Estimated by a model fitted to DFT

Crystal  Theory  Remark  Result
R$\bar{3}$c Ti$_2$O$_3$(0001)/Fm$\bar{3}$m LiI(111) interface  ML-predicted r²SCAN+rVV10  this method failed a lab check: work of separation  ideal work of separation (W$_{sep}$) 1.05 J/m^2
Sr(111) on BeO(10−10) (wurtzite structure)  ML-predicted r²SCAN+rVV10  this method failed a lab check: a work of adhesion's change between two substrates  separation work 0.51 J/m^2
Pnma HfSi(210)/P2$_1$/m ZrSe$_3$(001) interface  ML-predicted r²SCAN+rVV10  this method failed a lab check: work of separation  ideal work of separation (W$_{sep}$) 1.05 J/m^2
Pnma PdSi(101) on Cmcm BaPdS2(010)  ML-predicted r²SCAN+rVV10  this method failed a lab check: work of separation  ideal work of separation (W$_{sep}$) 0.94 J/m^2
Fd-3m Co3O4(100) on Fd-3m ZnGa2O4(100)  ML-predicted r²SCAN+rVV10  -  ideal work of separation (W$_{sep}$) 4.69 J/m^2
P$\bar{3}$m1 Ni$_2$In$_3$(01$\bar{1}$1)/P$\bar{6}$m2 WN(0001) interface  ML-predicted r²SCAN+rVV10  -  ideal work of separation (W$_{sep}$) 3.44 J/m^2
Pnma PtSi(100)/Pna2$_1$ CdP$_2$(110) interface  ML-predicted r²SCAN+rVV10  this method failed a lab check: work of separation  ideal work of separation (W$_{sep}$) 1.73 J/m^2
Fm$\bar{3}$m BaF$_2$(111)/P$\bar{3}$m1 Ge$_2$Sb$_2$Te$_5$(0001) interface  ML-predicted r²SCAN+rVV10  -  ideal work of separation (W$_{sep}$) 0.29 J/m^2
Pd(001) deposited on NiGe(011) (MnP structure)  ML-predicted r²SCAN+rVV10  this method has passed no lab check, and failed one on pairs that react  separation work 3.49 J/m^2
P6/mmm LaCu$_2$(10$\bar{1}$1)/Cmc2$_1$ Ge$_2$ON$_2$(100) interface  ML-predicted r²SCAN+rVV10  this method failed a lab check: work of separation  ideal work of separation (W$_{sep}$) 3.41 J/m^2
P$\bar{3}$m1 Sc$_2$C(01$\bar{1}$1)/R$\bar{3}$m KErTe$_2$(10$\bar{1}$4) interface  ML-predicted r²SCAN+rVV10  this method failed a lab check: work of separation  ideal work of separation (W$_{sep}$) 1.05 J/m^2
AgMg(110) deposited on TiB(210) (FeB structure)  ML-predicted r²SCAN+rVV10  this method has passed no lab check, and failed one on pairs that react  separation work 2.37 J/m^2
Pnma FeB(001)/Fm$\bar{3}$m TiC(100) interface  ML-predicted r²SCAN+rVV10  -  ideal work of separation (W$_{sep}$) 3.01 J/m^2
Pnma NiSi(001)/Pmmn Cu$_3$Sn(100) interface  ML-predicted r²SCAN+rVV10  -  ideal work of separation (W$_{sep}$) 2.37 J/m^2
CuAu(101) deposited on Sr-terminated SrZrO$_3$(101) (orthorhombic perovskite structure)  ML-predicted r²SCAN+rVV10  this method failed a lab check: a work of adhesion's change between two substrates  separation work 0.93 J/m^2
Fm$\bar{3}$m Pb(111)/Imma BaPbO$_3$(110) interface  ML-predicted r²SCAN+rVV10  this method failed a lab check: work of separation  ideal work of separation (W$_{sep}$) 1.55 J/m^2
Fm$\bar{3}$m Rb$_2$Se(111)/Pnma SrCO$_3$(100) interface  ML-predicted r²SCAN+rVV10  -  ideal work of separation (W$_{sep}$) 0.27 J/m^2
R-3m PdCoO2(01-12) on Fm-3m LaS(100)  ML-predicted r²SCAN+rVV10  -  ideal work of separation (W$_{sep}$) 2.57 J/m^2
Cmc21 MoP2(010) on Fm-3m PmPo(100)  ML-predicted r²SCAN+rVV10  -  ideal work of separation (W$_{sep}$) 1.38 J/m^2
P6$_3$/mmc WB$_2$(0001)/Pmmn RuB$_2$(100) interface  ML-predicted r²SCAN+rVV10  -  ideal work of separation (W$_{sep}$) 5.23 J/m^2
Pm-3m TiRu(110) on Fd-3m LaMg2(100)  ML-predicted r²SCAN+rVV10  -  ideal work of separation (W$_{sep}$) 2.71 J/m^2
I4/mcm Ba$_3$TiS$_5$(001)/P2$_1$3 FeSi(100) interface  ML-predicted r²SCAN+rVV10  -  ideal work of separation (W$_{sep}$) 1.02 J/m^2
Pm$\bar{3}$m PaIr$_3$(111)/Fm$\bar{3}$m Ba$_2$MgWO$_6$(111) interface  ML-predicted r²SCAN+rVV10  this method failed a lab check: work of separation  ideal work of separation (W$_{sep}$) 2.23 J/m^2
P4/mmm MnPd(110)/P$\bar{3}$m1 Hf$_2$N$_2$S(01$\bar{1}$1) interface  ML-predicted r²SCAN+rVV10  this method failed a lab check: work of separation  ideal work of separation (W$_{sep}$) 1.59 J/m^2